Ag3KS4Ti (space group P-43m, cubic) by ML-DFT (r2SCAN) -> optical polarizability 32 Å³ per formula unit